ML estimates for real and hypothetical materials (not calculations)

## TaIr/ZnO(10-10) Schottky junction
ML-r2SCAN with HSE06 band edges results
remark: this method failed a lab check
electron injection barrier: -0.19 eV